Surrogate-model predictions

## bulk 2H-WS2, Re replacing a W atom paired with Te in place of one S atom
ML-predicted HSE06 results
energy released by the reaction Re_W(0) + Te_S(0) → Re_W–Te_S(0): 0 eV

## rutile SnO2, In on Sn's site next to W on Sn's site
ML-estimated HSE06 results
remark: shallow levels aren't counted
transition level above valence band (+1/0): 2.71 eV

## Y2O3 in Ia-3, diffusing Cu interstitials with charge -1, bixbyite
ML-predicted r2SCAN results
diffusion barrier: 1.09 eV

## zinc-blende GaAs, Li in place of one Ga atom next to a Cr interstitial
ML-HSE06 results
remark: shallow levels aren't counted
thermodynamic charge transition level (0/-1) from the valence band: 0.76 eV

## MgO in Fm-3m, Y hopping via vacancies, rock-salt, on Mg's site, paired with a vacancy of Mg, charge -1
ML-HSE06 results
long-range migration barrier: 2.78 eV

## ZnTe in F-43m, interstitial Na beside P on the Zn site
estimated HSE06 results
binding energy at E_F = mid-gap: 0.49 eV

## LaAlO3, diffusing Cr interstitials [+2], rhombohedral
ML-estimated HSE06 results
migration barrier: 1.98 eV

## silicon, single Ti atom replacing Si paired with substitutional Au on the Si site at nearest-neighbour distance
surrogate HSE06 results
remark: shallow levels aren't counted
transition level above valence band (0/-1): 0.62 eV

## wurtzite AlN, B on Al's site next to Ta on Al's site
ML-predicted HSE06 results
remark: shallow levels aren't counted
+2/+1 level, VBM-referenced: 3.52 eV

## c-BAs, complex of F at a site normally held by As and the Li-on-B substitution at nearest-neighbour separation
estimated HSE06 results
remark: shallow levels aren't counted
transition level below conduction band (-1/-2): 0.2 eV

## α-Al2O3, Zn on Al's site next to interstitial F
ML-predicted HSE06 results
stabilization energy of the pair in Zn_Al(-1) + F_i(-1) → Zn_Al–F_i(-2): -0.23 eV

## quartz (SiO2) in P3221, first-neighbour pair formed by substitutional Mg on the Si site and one Na atom in an interstitial position
ML-HSE06 results
remark: shallow levels aren't counted
charge transition level (0/-1) below the conduction band minimum: 5.68 eV